beta-Ni(OH)2 / ML-r2SCAN and HSE06 / ε(0) 6.34